Neural-network predictions for real and hypothetical materials (not calculations)

| formula | space group | case | theory | work function [eV] |
|---|---|---|---|---|
| tetragonal FeCu4Au5(115) surface | P4/mmm, tetragonal | - | ML-DFT (r2SCAN) | 4.9 |
| tetragonal CeCoAl4Si2(101) surface | P4/mmm, tetragonal | - | ML-DFT (r2SCAN) | 3.6 |
| triclinic Cu27Ag13(10-1) surface | P1, triclinic | - | ML-DFT (r2SCAN) | 4.4 |
| orthorhombic zirconium ruthenium phosphide(101) surface | - | - | ML-r2SCAN+rVV10 | 3.6 |
| hexagonal LaPd4Al6(21-31) surface | P-6m2, hexagonal | - | ML-DFT (r2SCAN) | 4.0 |
| monoclinic Zr2InZn(10-2) surface | P21/m, monoclinic | - | ML-DFT (r2SCAN) | 4.1 |
| Re2IrAl2 | I4/mmm | (110) surface | ML-DFT (r2SCAN) | 5.0 |
| TaNbZn3Ga3 | P63/mcm | (10-12) surface | ML-DFT (r2SCAN) | 4.4 |
| Ru3P4 | C2/c | (11-1) surface | ML-r2SCAN+rVV10 | 5.1 |
| CaNi6Ga4 | I4/mmm | (103) surface | ML-DFT (r2SCAN) | 4.0 |
| hexagonal MnNiGe(10-10) surface | P63/mmc, hexagonal | - | ML-DFT (r2SCAN) | 4.8 |
| Nb6IrIn | Pm-3 | (221) surface | ML-DFT (r2SCAN) | 3.9 |